The room-temperature ML-estimated refractive index of CCl2O3Sr2 is 1.71.

The room-temperature ML-estimated refractive index of In2Ni3Te6 is 3.51.